Cu11Ca3 (Immm); ML-r2SCAN; plasma frequency 5.06 eV
AuAgZnBa (Immm); ML-r2SCAN; plasma frequency 4.55 eV
Pd2IrRe2Cr (Ima2); ML-r2SCAN; plasma frequency 3.40 eV
MgCdLa (P-62m); ML-r2SCAN; plasma frequency 2.75 eV
Ir3TaLi (R-3m); ML-r2SCAN; plasma frequency 4.17 eV
AlZn3Sb3 (P42/nmc); ML-r2SCAN+rVV10; plasma frequency 1.55 eV
Pu2ULi3Se6 (R-3m); ML-r2SCAN; plasma frequency 0.27 eV
Y2LaAg3 (Cmmm); ML-r2SCAN; plasma frequency 4.23 eV
Mg6AsTe12 (R-3); ML-r2SCAN; plasma frequency 1.76 eV
Co5Zn2Sr5 (C2/m); ML-r2SCAN; plasma frequency 1.95 eV
Al4Co (Im-3m); ML-r2SCAN; plasma frequency 4.62 eV
La6As2Sb3Se (Cmmm); ML-r2SCAN+rVV10; plasma frequency 2.64 eV